Surrogate-model predictions

Formula  Method  Remark  Result
SiO2(101) [I-42d] grown on Ca3VN3(010)  surrogate r2SCAN+rVV10  -  ideal work of separation (W_sep) 2.16 J/m^2
PbTe(100) grown on AgGaTe2(110)  surrogate r2SCAN+rVV10  -  ideal work of separation (W_sep) 0.43 J/m^2
4H-type SiC(10−10)–Sc(0001) interface  surrogate r2SCAN+rVV10  this method failed its lab check  separation work 4.12 J/m^2
AuSn4(010) grown on cubic TaN(100)  surrogate r2SCAN+rVV10  -  ideal work of separation (W_sep) 1.17 J/m^2